crystal; symmetry; functional; interband ε2 (0.75 eV)
Y4PtGe3; Pmm2; ML-r²SCAN; 36.5
YHgSn; Pnma; ML-r²SCAN; 31.2
CaV2Al20; Fd-3m; ML-r²SCAN; 115
MnNi14Al; P4/mmm; ML-r²SCAN; 47.6
Hf2Pt3Sn; P2/m; ML-r²SCAN; 40.1
Ca2LaSbP2Pd3; I41md; ML-r²SCAN; 11.6
Sr2Ni5Si4; Pmm2; ML-r²SCAN; 36.7
Ba6Sr2Bi7IrPd3; C2/m; ML-r2SCAN+rVV10; 12.6
Ba3Sr4CaZn16; P-62m; ML-r²SCAN; 53
ScNi3Sn2; P-3m1; ML-r²SCAN; 35.4
SrCa15Zn7Sn30Ir21; P1; ML-r²SCAN; 36.0
Sc3RhIn3Sn2; P-62m; ML-r²SCAN; 12.8
Mg3Ag6Zn; P21/m; ML-r²SCAN; 33.8
Ta3AlB2; P63/mmc; ML-r²SCAN; 28.1
Zr3PtCu3; Cmcm; ML-r²SCAN; 63
Ca2Sc6GaB; C2; ML-r²SCAN; 37.1
Hf3Ta; Pmmn; ML-r²SCAN; 54
LuMg4P4; P-6m2; ML-r²SCAN; 3.26
Nb4Si3Ni4Ge3; Cmcm; ML-r²SCAN; 44.9
Er4PtNb12; P-6m2; ML-r²SCAN; 76
RuSrCuSi; P-42m; ML-r2SCAN+rVV10; 20.9
Sn5Sb4As; Immm; ML-r2SCAN+rVV10; 26.2
Sc2AuGa; P4/mmm; ML-r²SCAN; 25.7
BaMnCrCu3Te4Mo; P1; ML-r²SCAN; 6.3